Rough figures, taken from calculations and perturbed at random

1. crystalline InGaZnO4, with Ga and Zn ordered in rows, Al on Zn's site next to Si on Ga's site: approximate HSE06 complex binding energy for total charge +2 -0.07 eV
2. bixbyite In2O3, interstitial F next to F at an interstitial site: approximate HSE06 (remark: F_i–F_i(+1) can rearrange into a lower defect; F_i–F_i(0) can rearrange into a lower defect; F_i–F_i can rearrange into a lower defect) ε(+1/0) − E_V 0.17 eV
3. cubic BAs, empty As lattice site next to a vacancy left by a missing B atom: approximate HSE06 (remark: v_As–v_B(-1) can rearrange into a lower defect; v_As–v_B(-2) can rearrange into a lower defect; v_As–v_B can rearrange into a lower defect) -1/-2 thermodynamic level (from VBM) 0.54 eV
4. ferroelectric orthorhombic HfO2, Al_Hf-Al_Hf pair: approximate HSE06 (remark: the host may rearrange around Al_Hf–Al_Hf(0)) transition level above valence band (0/-2) 1.75 eV
5. CdTe, P(Te) diffusing via V(Te) with charge +1, zinc-blende: approximate r2SCAN long-range migration barrier (in all three dimensions) 1.48 eV
6. bulk hexagonal BN, vacancy of B next to a vacancy of N: approximate HSE06 (remark: v_B can rearrange into a lower defect) association energy for v_B(-1) + v_N(+1) → v_B–v_N(0) 4.97 eV
7. β-Si3N4, B substituting for Si with Hf on the Si sublattice as its nearest neighbour: approximate HSE06 (remark: some electrons of B_Si–Hf_Si(-2) may be the host's own) binding energy (positive if they attract) (B_Si(-1) + Hf_Si(-1) → B_Si–Hf_Si(-2)) 0.23 eV
8. CoSi2, Zr_Co–V_Co complex, fluorite-type: approximate r2SCAN migration enthalpy (in all three dimensions) 2.67 eV